Approximate values: calculated results with some random noise added.

Estimated bulk-to-interface segregation energy ΔE$_{seg}$ (In$_{0.5}$Al$_{0.5}$P bulk reference) for an interfacial Be impurity occupying the Al, Ga or In site in the In$_{0.5}$Al$_{0.5}$P-on-In$_{0.5}$Ga$_{0.5}$P(001) heterostructure (2D concentration of 1.55×10¹⁴ atoms per cm²) (approximate r2SCAN): -0.18 eV.
Property: n-SBH; system: Pb on top of CdSe(10-10) (remark: this method failed a lab check: a barrier's change between two contacts on one III–V crystal; this method failed a lab check: a barrier's change between two nitrides or other such compounds on Si or Ge); approximate r²SCAN with HSE06 band edges value: about -0.16 eV.
Next is the ($\mathrm{Be_{Ga}}$ + $\mathrm{Li_{Ga}}$) complex in beta-gallia (C2/m, No. 12), where approximate r2SCAN puts the transition level ε(-3/-2) measured from the VBM at 1.41 eV.
With approximate r²SCAN+rVV10 with HSE06 band edges, the valence band offset E$_{v}$(Ba$_{2}$ZrS$_{4}$) − E$_{v}$(Cu$_{3}$TaSe$_{4}$) for the Ba$_{2}$ZrS$_{4}$(001) (I4/mmm)/Cu$_{3}$TaSe$_{4}$(100) (P-43m) interface is -0.24 eV.
The E$_{seg}$ (from bulk Si) obtained with approximate r2SCAN for interstitial Li at the Si$_{0.75}$Ge$_{0.25}$/Si(110) interface (2D concentration of 1.19×10¹⁴ atoms per cm²) (remark: the alloy is an ordered stand-in) is about -0.09 eV.
The table lists the approximate HSE06 migration barrier in all three dimensions for diffusion of the $\mathrm{In_{C}}$-$\mathrm{V_{C}}$ complex in carbon (C) (Fd-3m, No. 227, diamond-cubic, 2- charge state, unpaired electrons: 1) (remark: r2SCAN's barrier changed by -0.86 eV from the smaller supercell to the larger, so it may not be converged in the cell's size) as about 10.34 eV.
Q: What is the approximate r²SCAN (VASP, relaxed, spin orbit: False) change in electron Schottky barrier height for the Sb_Si defect coordinated to 2 Ti and 4 Si at site 4 in plane 2 of Si/a-Ti$_{0.50}$Si$_{0.50}$ junction sample 9? A: 0.18 eV.
The approximate r²SCAN+rVV10 value of the unrelaxed work of separation W$_{sep}$ for ML PdS$_{2}$/Ti(0001) (remark: the sheet didn't stay whole) is 7.3 J/m².
What does approximate r2SCAN give for the E$_{seg}$ (from bulk Si) of interstitial chlorine at the interface of germanium grown on (001)-oriented silicon (2D concentration of 0.84×10¹⁴ atoms per cm²) (remark: another sort of site lies lower)? 0.0 eV.
Q: What is the approximate PBE0 transition level ε(+1/+2) measured from the VBM for the ($\mathrm{Ag_{Zn}}$ + $\mathrm{Si_{Zn}}$) complex in wurtzite zinc(II) oxide (P6$_{3}$mc, No. 186)? A: 0.18 eV.
Within the approximate r²SCAN+rVV10 approximation, the ideal work of separation for Fd-3m MgAl2O4(111) on P63/mmc MoS2(0001) takes the value 0.8 J/m².
The approximate HSE06 prediction for the E$_{b}$ for Fermi level at the host's own trapped hole's level (isolated defects minus complex) of the ($\mathrm{Si_{In}}$ + $\mathrm{O_{i}}$) complex in bixbyite indium sesquioxide is 0.8 eV.
In approximate r2SCAN, the activation energy for diffusion associated with Ru migration by the vacancy mechanism in Nb (Im-3m, bcc, on Nb's site, paired with a vacancy of Nb) is 4.30 eV.
Based on approximate r2SCAN, the valence band offset E$_{v}$(In$_{0.5}$Ga$_{0.5}$P) − E$_{v}$(GaAs) for the interface between In$_{0.5}$Ga$_{0.5}$P and the GaAs(001) substrate is estimated at about -0.30 eV.
